ML-HSE06+SOC gives Al0.0625Ga0.9375N/Cd0.1875Zn0.8125O on In0.0625Al0.9375N(0001) (remark: this method failed a lab check) a CBO (Cd0.1875Zn0.8125O relative to Al0.0625Ga0.9375N) of -0.9 eV. ML-r2SCAN+rVV10 gives P-3m1 PdTe2(0001) on P4/nmm WO3(001) (remark: this method failed a lab check) a work of separation of 0.3 J/m². ML-DFT (r2SCAN) gives Cu2MgAl3PS5 (P-4) (at 300 K) a monoisotopic lattice thermal conductivity of 6 W m-1 K-1. ML-DFT (r2SCAN) predicts that MgZnSi2P4 (I-4) has an isotopically pure average lattice thermal conductivity at room temperature (r2SCAN, BTE) of 21 W m-1 K-1.